- Ni(111) deposited on rhombohedral trifluoride-type AlF3(11−20): ML-r²SCAN+rVV10 (remark: this method failed a lab check) interfacial work of separation 0.32 J/m²
- Ni(111) deposited on niobium monoxide-type NbO(110): ML-r²SCAN+rVV10 (remark: this method failed a lab check) interfacial work of separation 3.35 J/m²